KPr(SeO$_4$)$_2$ (P2$_1$/c), neutral oxygen vacancy (VO), O-rich by ML-DFT (r2SCAN) → defect formation enthalpy ΔH$_f$ 1.18 eV